Output of a DFT surrogate for possibly hypothetical materials (not simulated directly):

Compound & Symmetry & Case & Method & E$_{surf}$ [J/m2] \\
\hline
AcSi$_2$(112) surface & I4$_1$/amd & - & ML-r2SCAN+rVV10 & 0.89 \\
GdGa4Au & F-43m & (110) surface & ML-DFT-r2SCAN & 0.80 \\
Th5Si3 & I4/mcm & (001) surface & ML-DFT-PBEsol & 1.31 \\
BaSr$_7$Eu$_4$Nb$_4$O$_{24}$(110) surface & P-4 & - & ML-DFT-r2SCAN & 1.10 \\